Machine-learning estimates, not calculations

Formula  Theory  Remark  Work of separation [J/m²]
rutile-type OsO2(110) covered by Zn(0001)  ML-predicted r²SCAN+rVV10  this method has passed no lab check, and failed one on pairs that react  1.54
ZnSnSb2(100) on InSb(100)  ML-predicted r²SCAN+rVV10  -  1.15
K2Se(110) on Ca3SiO(001)  ML-predicted r²SCAN+rVV10  -  0.63
Pm-3m YbHg(111) on P-3m1 CaMg2As2(10-11)  ML-predicted r²SCAN+rVV10  this method failed a lab check: work of separation  1.07
Fdd2 Ag2O3(110) on Cmm2 V2MoO8(010)  ML-predicted r²SCAN+rVV10  -  1.49
Pa(110) on Bi2TeO5(100)  ML-predicted r²SCAN+rVV10  this method failed a lab check: work of separation  4.81
CaIn2P2(0001) on BaSiF6(11-20)  ML-predicted r²SCAN+rVV10  -  0.45
cubic HfO2(111) on MgH2(100)  ML-predicted r²SCAN+rVV10  -  0.95
tetragonal GeO2(100) on orthorhombic BaTiO3(100)  ML-predicted r²SCAN+rVV10  -  1.03
N-terminated antiperovskite-type Ti3AlN(111) covered by Sc(0001)  ML-predicted r²SCAN+rVV10  this method has passed no lab check, and failed one on pairs that react  3.8
Be(0001) on NaYS2(10-14)  ML-predicted r²SCAN+rVV10  this method failed a lab check: work of separation  0.67
Sc2C(0001) on LuNbO4(010)  ML-predicted r²SCAN+rVV10  this method failed a lab check: work of separation  1.77
Ir(111) on SiC(10−10) (4H structure)  ML-predicted r²SCAN+rVV10  this method failed its lab check  3.53
tetragonal MoO2(001) on tetragonal HfO2(100)  ML-predicted r²SCAN+rVV10  this method failed a lab check: work of separation  1.66
MgAu(100) on YCu5(10-10)  ML-predicted r²SCAN+rVV10  -  2.8
Pm-3m YbIn(100) on Fm-3m ZrN(100)  ML-predicted r²SCAN+rVV10  -  1.71